Predictions of a model fitted to DFT for known or invented materials:

According to ML-DFT (r2SCAN), the (10-11) surface of BaZrP2 (R-3m) has a surface energy of 0.79 J/m².

According to ML-r2SCAN+rVV10, the yttrium orthovanadate (1 1 0) surface (I41/a) has a surface energy of 1.31 J/m².